Approximate values from a learned model for real and hypothetical materials

Pd$_{2}$P$_{2}$O$_{7}$ [C2/m, monoclinic] by ML-DFT-r2SCAN -> electron band mass 1.2 m0
Na3Mn2Ag3F24 [P-1] by ML-DFT-r2SCAN (remark: without LO-TO splitting) -> top zone-centre optical mode 703 1/cm
BaCaAsF [P4/nmm], K on Ba's site by ML-DD-RSH-CAM (remark: further charges may be stable) -> (0/-) acceptor level above the valence band 0.3 eV
CuInAsO$_{5}$ [P4$_{2}$/m, tetragonal] by ML-r²SCAN+rVV10 -> effective mass (holes) 8 m0
monolayer ZrNCl on Pb(110) by ML-r²SCAN+rVV10 -> energy per unit area to separate the interface into unrelaxed slabs 0.3 J/m^2
Ba$_{2}$Au$_{2}$ZrS$_{5}$ [C2/m, monoclinic] by ML-DFT-r2SCAN (remark: without LO-TO splitting) -> top zone-centre optical mode 335 1/cm
LaGaSi [Pmma], (110) surface by ML-DFT-r2SCAN -> E$_{surf}$ 0.9 J/m^2
crystalline YHf gate on a-ZrO$_{2}$ by ML-DFT-r2SCAN (remark: a learned potential made the glass) -> work per unit area to separate the interface without relaxation 4.8 J/m^2
TiCo$_{4}$Pt [F$\bar{4}$3m, cubic] by ML-DFT-r2SCAN -> ρ(300 K) 32 micro-ohm cm
BiNbO4 [I-4] by ML-DFT-r2SCAN -> directionally averaged lattice thermal conductivity κ$_{l}$ at room temperature for a monoisotopic composition (Peierls–Boltzmann equation, r2SCAN) 1.2 W m-1 K-1
CHB [P4/nmm, tetragonal] by ML-r²SCAN+rVV10 -> bulk modulus K 67 GPa
P42/mnm RuO2(101) on P-3m1 BaMg2P2(10-11) by ML-r²SCAN+rVV10 with HSE06 band edges (remark: this method failed a lab check) -> n-type SBH 1.1 eV
Zn$_{0.75}$Mg$_{0.25}$S$_{0.4375}$Se$_{0.5625}$–InP heterointerface grown on InP(001) by ML-HSE06+SOC (remark: this method failed a lab check) -> hole barrier from the first layer into the second layer -0.6 eV
a-AlMgSiO$_{x}$ (Al:Mg:Si = 72:21:7) by ML-DFT-r2SCAN (remark: a learned potential made the glass) -> predicted band gap including tail states 4.0 eV
bcc W, isolated Hf solute atom by ML-DFT-r2SCAN -> solution energy relative to the elemental solute -0.2 eV
Al–Co–P metallic glass (75 at.% Al, 4 at.% Co and 21 at.% P) by ML-DFT-r2SCAN (remark: a learned potential made the glass) -> ΔE$_{form}$ -0.2 eV atom⁻¹
Ta$_{2}$Pd$_{3}$Se$_{8}$ [Pbam, orthorhombic], Ta vacancy by ML-r²SCAN with HSE06 band edges (remark: further charges may be stable) -> (0/-) acceptor level above the valence band 0.8 eV
Ba4TiSb4 [P42/nmc] by ML-r²SCAN+rVV10 -> effective mass (holes) 0.7 m0
a-Ge–As–Se (13 at.% Ge, 28 at.% As and 59 at.% Se) by ML-r²SCAN with HSE06's shift (remark: a learned potential made the glass; this method failed a lab check) -> predicted E$_{g}$ (Tauc) 1.6 eV
CaPdO$_{3}$ [Cmcm, orthorhombic] by ML-DFT-r2SCAN -> rigidity modulus 83 GPa
Cd(0001)/single-layer h-BN junction by ML-r²SCAN+rVV10 -> energy per unit area to separate the interface into unrelaxed slabs 0.3 J/m^2
NiZr$_{4}$(121) surface [I4/m, tetragonal] by ML-BEEF-vdW, on RPBE's structures -> energy of adsorption E$_{ad}$ of hydrogen at the BEEF-vdW level -1.0 eV
C19H16ClZrO2 [P-1] by ML-r²SCAN+rVV10 -> electron band mass 9 m0
Zn$_{2}$ZrO$_{4}$ [Pbam, orthorhombic], neutral O vacancy, O-rich by ML-DFT-r2SCAN -> E$_{f}$ 5.0 eV